Surrogate-model predictions

| formula | symmetry | system | functional | remark | result |
|---|---|---|---|---|---|
| rutile SnO2 | - | O-site vacancy neighboring a Sc-for-Sn substitution | ML-HSE06 hybrid DFT | shallow levels aren't counted | E(+/0) - E_VBM 2.83 eV |
| bixbyite In2O3 | Ia-3 | F on O's site next to Sb on In's site | ML-HSE06 hybrid DFT | shallow levels aren't counted | E(3+/2+) - E_VBM 2.35 eV |
| c-Si | - | Cu interstitial neighboring substitutional Sb | surrogate HSE06 hybrid DFT | shallow levels aren't counted | E(+/0) - E_VBM 0.89 eV |
| corundum (Al2O3) | - | Co interstitial neighboring a Li-for-Al substitution | ML-predicted HSE06 hybrid DFT | shallow levels aren't counted | E(-/2-) - E_VBM 7.68 eV |
| cubic diamond (C) | - | Cu interstitial neighboring the Be interstitial | ML-HSE06 hybrid DFT | shallow levels aren't counted | E(2+/+) - E_VBM 1.3 eV |
| monoclinic ZrO2 | #14 | Cu interstitial neighboring a Ti-for-Zr substitution | estimated HSE06 hybrid DFT | shallow levels aren't counted | E(3+/2+) - E_VBM 0.64 eV |
| wurtzite GaN | - | O interstitial neighboring a Cd-for-Ga substitution | ML-predicted HSE06 hybrid DFT | shallow levels aren't counted | E(0/-) - E_VBM 1.19 eV |
| monoclinic ordered Hf0.5Zr0.5O2 | #7 | Be interstitial neighboring an O-site vacancy, atomically ordered alloy | surrogate HSE06 hybrid DFT | shallow levels aren't counted | E(4+/2+) - E_VBM 3.01 eV |
| polar orthorhombic HfO2 | #29 | Ba-for-Hf substitution neighboring a B-for-Hf substitution | ML-predicted HSE06 hybrid DFT | shallow levels aren't counted | E(-/3-) - E_VBM 2.14 eV |
| rutile TiO2 | #136 | H interstitial neighboring a Sr-for-Ti substitution | ML-predicted HSE06 hybrid DFT | shallow levels aren't counted | E(+/-) - E_VBM 0.69 eV |
| β-Si3N4 | #176 | Sc-for-Si substitution neighboring a B-for-Si substitution | estimated HSE06 hybrid DFT | shallow levels aren't counted | E(0/-) - E_VBM 0.95 eV |
| alpha-SnO | P4/nmm | Ga on Sn's site next to Mg on Sn's site | ML-estimated HSE06 hybrid DFT | shallow levels aren't counted | E(+/-) - E_VBM 0.14 eV |
| cubic MgO | #225 | Re-for-Mg substitution neighboring a Hf-for-Mg substitution | surrogate HSE06 hybrid DFT | shallow levels aren't counted | E(0/-) - E_VBM 5.97 eV |
| fluorite CeO2 | - | P-for-Ce substitution neighboring a Mg-for-Ce substitution | ML-estimated HSE06 hybrid DFT | shallow levels aren't counted | E(2+/+) - E_VBM 0.7 eV |
| tetragonal ZrSiO4 | #141 | F-for-O substitution neighboring a F-for-O substitution | ML-estimated HSE06 hybrid DFT | shallow levels aren't counted | E(0/2-) - E_VBM 5.97 eV |
| monoclinic ZnGaInO4 | #10 | O interstitial neighboring a Zn-site vacancy, atomically ordered alloy | estimated HSE06 hybrid DFT | shallow levels aren't counted | E(0/-) - E_VBM 1.58 eV |
| diamond-cubic Ge | Fd-3m | C on Ge's site next to Sb on Ge's site | ML-HSE06 hybrid DFT | shallow levels aren't counted | E(+/0) - E_VBM 0.64 eV |
| cubic CaF2 | #225 | P-for-F substitution neighboring an In-for-Ca substitution | ML-HSE06 hybrid DFT | shallow levels aren't counted | E(0/-) - E_VBM 5.28 eV |
| wurtzite BeO | - | S-for-O substitution neighboring a Br-for-O substitution | surrogate HSE06 hybrid DFT | shallow levels aren't counted | E(-/3-) - E_VBM 9.5 eV |
| zinc-blende ZnSe | F-43m | C on Zn's site next to interstitial C | surrogate HSE06 hybrid DFT | shallow levels aren't counted | E(+/0) - E_VBM 1.1 eV |
| α-quartz SiO2 | - | K interstitial neighboring the Cu interstitial | ML-predicted HSE06 hybrid DFT | shallow levels aren't counted | E(3+/2+) - E_VBM 0.94 eV |
| 4H-SiC | P63mc | B on Si's site next to Sn on C's site | estimated HSE06 hybrid DFT | shallow levels aren't counted | E(+/0) - E_VBM 0.95 eV |
| wurtzite ZnO | P63mc | Ca on Zn's site next to a vacancy of Zn | surrogate HSE06 hybrid DFT | shallow levels aren't counted | E(+/0) - E_VBM 0.49 eV |
| hexagonal La2O3 | - | Te-for-O substitution neighboring an Al-for-La substitution | ML-predicted HSE06 hybrid DFT | shallow levels aren't counted | E(6+/4+) - E_VBM 0.88 eV |